ML estimates for real and hypothetical materials:

| crystal | symmetry | case | theory | remark | result |
|---|---|---|---|---|---|
| non-crystalline Hf–Ge–S (36 at.% Hf, 41 at.% Ge and 23 at.% S) | - | - | ML-r2SCAN+rVV10 | a learned potential made the glass | Young's modulus 91 GPa |
| monolayer PtSe2 on RhTe2 | - | - | ML-r2SCAN+rVV10 with HSE06 band edges | this method failed a lab check | electron barrier 0.83 eV |
| InGaAs (In content 62.5%)/Al$_{0.3125}$Ga$_{0.6875}$As$_{0.75}$P$_{0.25}$ on a (001) GaAs substrate | - | - | ML-HSE06 + spin-orbit coupling | this method failed a lab check | electron barrier from the first layer into the second 0.81 eV |
| Ag$_{2}$SnTe$_{3}$ | #44 | (010) surface | ML-DFT (r2SCAN) | - | adsorption energy of H by r2SCAN 0.67 eV |
| NaLi3F4 | P1 | - | ML-hybrid DFT (HSE06) | - | electronic permittivity 1.86 |
| iron(110)/zinc oxide (10−10) (wurtzite structure) interface | - | - | ML-r2SCAN+rVV10 | this method failed a lab check | work of separation 2.16 J/m² |
| Y$_{2}$Hf$_{3}$GaTe$_{5}$ | #44 | - | ML-hybrid DFT (HSE06) | - | predicted band gap 0.00 eV |
| MgRh/InGaAs$_{2}$(001) | - | - | ML-DFT (r2SCAN) | - | interface energy 0.15 J/m² |